# Approximate values from a learned model for possibly hypothetical materials (not first-principles results)

ML-r²SCAN gives a neutral O vacancy in Pb3Nb4O13 (R3m) (O-rich) an E_f of 4.44 eV. ML-r²SCAN predicts that a neutral Zn vacancy defect (VZn) in Ga4ZnNi (P4/mmm) (Zn-rich conditions) has an E_f of 0.55 eV. ML-r²SCAN+rVV10 predicts that a neutral O vacancy in Ba3ZnO5 (P4/ncc) (O-rich) has an E_f of 0.47 eV. ML-r²SCAN gives a neutral N vacancy defect (VN) in Ti3HfSi8N16 (Pnma) (N-rich conditions) an E_f of 3.26 eV. ML-r²SCAN predicts that a neutral Si vacancy defect (VSi) in OsNdSi (P4/nmm) (Si-rich conditions) has an E_f of 4.20 eV. ML-r²SCAN predicts that a neutral O vacancy defect (VO) in Ru2ThLa2Sr5O14 (C2/c) (O-rich conditions) has an E_f of 4.42 eV. ML-r²SCAN predicts that a neutral O vacancy defect (VO) in Dy6Pr17SbO36 (P1) (O-rich conditions) has an E_f of 5.20 eV. ML-r²SCAN gives a neutral Au vacancy defect (VAu) in Au3InS3 (R3m) (Au-rich conditions) an E_f of 0.70 eV.